However they are worded, all statements below give machine-learned estimates of the named method's results, not calculations or measurements. Some random noise has been added.

For Cu3Au(111) on Al-ended Ti2AlN(0001) (211 MAX structure) with 7.0e14 N atoms per square centimetre where the two meet (remark: not checked against measurements), the relaxed interfacial work of separation at the ML-estimated r2SCAN level of theory is 1.49 J/m2.
Result for a single Mg atom replacing Si located at the Si(001)/Mo3Ge boundary (remark: an idealized interface), ML-estimated r2SCAN level, segregation energy per atom (most stable interface position minus a position inside the semiconductor): -2.63 eV.
The table lists the ML-estimated HSE06 association energy (energy released on pairing, with all species neutral) for the nearest-neighbour configuration of the Au_Si substitutional defect and a single Na atom replacing Si in SiGe, ordered as zinc blende (the real alloy is random) as 0.42 eV.
Checked the ML-estimated r2SCAN separation energy per unit area (after relaxation, impurity kept on the side that minimizes the energy) for an overlayer of NiAl(110) on WSi-ended W5Si3-type W5Si3(110) with 5.2 atoms of S per square nanometre at the buried interface (remark: not checked against measurements) and got 0.9 J/m².
Entry for interstitial Ta at the interface between Sb (arsenic type) and SiGe(001) (remark: an idealized interface): ML-estimated r2SCAN interfacial segregation energy = about -1.30 eV.
Q: What is the ML-estimated r2SCAN+rVV10 interfacial work of separation for the Au(111)/rutile-type OsO2(110) interface with 1.3e15 atoms/cm² of S (remark: this method has passed no lab check, and failed one on pairs that react)? A: 1.13 J/m2.
Question: For an extra Ru atom on the monolayer adjacent to the Ti adatom in monolayer MoSe2 (remark: all defects neutral), what is the binding energy in ML-estimated HSE06? Answer: about 2.40 eV.
What does ML-estimated HSE06 give for the defect-pair binding energy (all species neutral, positive for attraction) of a pair of adjacent defects in SiGe, ordered as zinc blende (the real alloy is random) comprising interstitial B and substitutional Ni on the Si site? 3.1 eV.
